Predictions of a model fitted to DFT for possibly hypothetical materials:

We ran ML-DFT (r2SCAN) on trigonal Zr-Cu-Ru-Au compound Zr6Cu4Ru3Au [P31m] and found that its K0 is 153 GPa.